Estimated by a model fitted to DFT

Calculations on N at a site normally held by O in the first coordination shell of one F atom in place of a host O atom in tetragonal SrTiO3 (I4/mcm) with ML-estimated HSE06 (remark: shallow levels aren't counted) yield a ε(+5/+3) referenced to the valence band edge of 1.41 eV.
With estimated HSE, we obtain for interstitial F next to interstitial vanadium (V, which isn't a vacancy) in monoclinic ZrO2 (P21/c) (remark: shallow levels aren't counted) a transition level above valence band (+3/+2) of 0.57 eV.
Calculations on Be on Si's site next to Cu on Si's site in zinc-blende SiGe (F-43m) (an ordered alloy) with ML-predicted HSE06 (remark: shallow levels aren't counted) yield a -2/-3 ionization level above the VBM of 0.7 eV.
With ML-predicted HSE06, we obtain for a complex of an interstitial Cr atom and F on the O sublattice at nearest-neighbour separation in orthorhombic Si2N2O (remark: shallow levels aren't counted) a ε(+1/0) above the valence band maximum of 3.03 eV.
With ML-predicted HSE06, we obtain for a complex of gallium replacing a carbon atom and an oxygen atom at an interstitial site in 4H-SiC a binding energy associated with Ga_C(-1) + O_i(0) → Ga_C–O_i(-1) of 0.24 eV.
Calculations on a Na atom occupying a Mg site next to an extra, interstitial F atom in MgO (Fm-3m) with estimated HSE06 yield a stabilization energy of the pair in Na_Mg(-1) + F_i(0) → Na_Mg–F_i(-1) of 0.54 eV.
Calculations on a vacancy of O next to interstitial vanadium (V, which isn't a vacancy) in α-quartz SiO2 (P3221) with ML-estimated DFT-HSE06 yield a binding energy for V<sub>O</sub><sup>0</sup> + vanadium<sub>i</sub><sup>2+</sup> -> (V<sub>O</sub>–vanadium<sub>i</sub>)<sup>2+</sup> (isolated defects minus complex) of 0.79 eV.
With ML-predicted HSE06, we obtain for Na on the Ga site beside Cd on the Ga site in α-GaN a binding energy (positive if they attract) (Cd_Ga(0) + Na_Ga(+1) → Cd_Ga–Na_Ga(+1)) of 0.59 eV.
With surrogate HSE06, we obtain for substitutional W on the Ga site adjacent to the Sc_Ga substitutional defect in zinc-blende GaAs (remark: shallow levels aren't counted) a +1/0 ionization level above the VBM of 1 eV.
Calculations on substitutional Li on the Hf site adjacent to a single Na interstitial in monoclinic HfO2 with ML-HSE06 yield a pair binding energy (Li_Hf(-1) + Na_i(+1) → Li_Hf–Na_i(0)) of 1.41 eV.
With ML-estimated HSE06, we obtain for a single C interstitial and the Mg_Ge substitutional defect side by side in germanium a binding energy when E_F lies at mid-gap of 1.01 eV.
With surrogate HSE06, we obtain for a complex of C on the Ge site and a Mn_i interstitial in alpha-quartz GeO2 a binding energy (positive if they attract) (C_Ge(0) + Mn_i(+1) → C_Ge–Mn_i(+1)) of 1.36 eV.
Calculations on a vacant Al site in the first coordination shell of a vacancy on the La sublattice in rhombohedral LaAlO3 (R-3c) with surrogate HSE06 (remark: shallow levels aren't counted) yield a (-2/-3) level measured from the valence band maximum of 1.22 eV.
With ML-HSE06, we obtain for substitutional Sc on the Al site adjacent to H at an interstitial site in α-Al2O3 a binding energy for all-neutral constituents of 0.25 eV.
Calculations on the As_Si-Cl_Si complex in silicon with surrogate HSE06 yield a binding energy (positive if they attract) (Fermi level at the valence band's top) of -0.18 eV.
With ML-estimated HSE06, we obtain for vacancy-mediated C_Al (V_Al partner) in the -2 charge state in AlN (wurtzite) a migration energy of 3.29 eV.
Calculations on interstitial P atoms in charge state +1 in Hf0.5Zr0.5O2 in hafnia's polar orthorhombic form, with Hf and Zr in alternate (001) planes with ML-predicted r2SCAN yield a migration barrier of 1.35 eV.
With ML-predicted HSE06, we obtain for the Ge_Si-Te_N pair in β-Si3N4 a binding energy (positive if they attract) (Ge_Si(0) + Te_N(+2) → Ge_Si–Te_N(+2)) of 0.29 eV.
With ML-estimated HSE06, we obtain for the Cd_Zr-S_O pair in zircon, ZrSiO4 (remark: shallow levels aren't counted) a (0/-2) level measured from the valence band maximum of 2.44 eV.
With ML-HSE06, we obtain for the nearest-neighbour configuration of B occupying one C site and the V_C defect in cubic diamond (C) a reaction energy gain for B_C(-1) + v_C(-2) → B_C–v_C(-3) of 1.3 eV.
Calculations on the nearest-neighbour pair of substitutional Si on the Sn site and substitutional Sc on the Sn site in alpha-SnO with ML-predicted HSE06 (remark: shallow levels aren't counted) yield a +1/-1 level relative to the VBM of 0.31 eV.
With ML-predicted HSE06, we obtain for the Cu_Zn substitutional defect next to substitutional Nb on the Zn site in wurtzite ZnO (P63mc) a binding energy of the neutral pair of 0.6 eV.
Calculations on a complex of C substituting for O and Ge replacing a Ga atom in beta-Ga2O3 with ML-HSE06 (remark: shallow levels aren't counted) yield a E(+5/+1) − E_VBM of 1.95 eV.
With ML-HSE06, we obtain for substitutional Ga on the Be sublattice next to substitutional N on the O sublattice in wurtzite BeO (P63mc) a stabilization energy of the pair in Ga_Be(-1) + N_O(-1) → Ga_Be–N_O(-2) of -0.16 eV.
With surrogate HSE06, we obtain for the Nb_Si-Zr_Hf complex in HfSiO4 (I41/amd) (remark: shallow levels aren't counted) a ε(0/-1) − E_V of 5.41 eV.